A (100) slab of Sr4Ir3O10 (space group P21/c) was studied in ML-DFT (r2SCAN), where its adsorption energy E_ads of H at the r2SCAN level equals -0.50 eV.

Within an ML model of the study of adsorption in HSE06+D4 (starting from r2SCAN+rVV10's structures), the (111) surface of HfScZn2Rh4 (space group P4/mmm) is found to have a CO adsorption energy (HSE06+D4) of -2.41 eV.

Within ML-DFT (r2SCAN), a (10-12) slab of SnN2 (space group P-6m2) is found to have an adsorption energy of NH3 calculated with the r²SCAN functional of -1.16 eV.

Within ML-RPBE, a (210) slab of τ-boride Hf2Ni21B6 is found to have a RPBE ΔE_ads(*N) of -0.61 eV.

A (310) slab of FeCu4 (space group I4/m) was studied in an ML model of the study of adsorption in HSE06 (starting from r2SCAN's structures), where its Cl adsorption energy (HSE06) equals -1.35 eV.

Within an ML model of the study of adsorption in HSE06+D4 (starting from r2SCAN's structures), a (110) slab of OsSe2Br12 (space group I-43m) is found to have an OH adsorption energy (HSE06+D4) of 1.45 eV.

Within ML-RPBE, a (101) slab of KLiHfTe3 (space group P21/m) is found to have a RPBE ΔE_ads(*H) of 0.90 eV.

A (10-1) slab of Pd6MgNb11 (space group Cm) was studied in an ML model of the study of adsorption in HSE06 (starting from r2SCAN+rVV10's structures), where its O adsorption energy (HSE06) equals -2.45 eV.